Task: estimate the ML-r²SCAN+U result for GaBiSr2O5 (space group No. 148).
Answer: E_f -2.37 eV/atom

Task: estimate the ML-r2SCAN result for amorphous As63Y29Sr8 oxynitride with 37% N (remark: a learned potential made the glass).
Answer: energy of formation -1.91 eV/atom

Task: estimate the ML-r²SCAN+rVV10 result for GeSbO7As (space group No. 4).
Answer: conduction-band effective mass 0.43 mₑ

Q: What does ML-HSE06 give for MgCr3O13P3 (space group No. 11)?
A: The high-frequency dielectric constant ε_∞ is 3.24.

Task: estimate the ML-G0W0 with spin-orbit coupling result for Sc3In2GaSi3O15 (space group I4/m).
Answer: predicted band gap E_g 5.90 eV

Task: estimate the ML-r²SCAN+rVV10 result for Ir(111) on MoSi2(101) (molybdenum disilicide structure) (remark: this method failed a lab check).
Answer: interfacial work of separation 4.66 J m-2

Task: estimate the ML-r²SCAN+rVV10 with HSE06 band edges result for a tin(100)/BaO-terminated barium zirconate (001) stack.
Answer: n-type Schottky barrier height 1.33 eV

Task: estimate the ML-r²SCAN+rVV10 result for a-Al0.5Si0.36Ca0.14O1.05N0.37 (remark: a learned potential made the glass).
Answer: density 2.91 g/cm3

Q: What does ML-r2SCAN give for SrMg5Pd2 (space group Immm)?
A: The predicted band gap E_g is 0.00 eV.

Q: What does ML-HSE06 give for a-Ga32Ge11Te45Se12 (at.%) (remark: a learned potential made the glass)?
A: The predicted energy gap excluding band tails is 1.75 eV.

Task: estimate the ML-RPBE result for Ga35MnN36 (111) (space group No. 8).
Answer: RPBE-calculated nitrogen adsorption energy ΔE_N* 1.35 eV

Task: estimate the ML-r2SCAN result for Mg3Ga2Al3 (space group P63/mmc).
Answer: predicted band gap E_g 0.00 eV